Surrogate-model predictions for materials that may not exist (not first-principles results)

With ML-r²SCAN, we obtain for the neutral platinum vacancy (V_Pt) in MgNbPt2 [#194] (Pt-rich) a formation energy of 2.51 eV.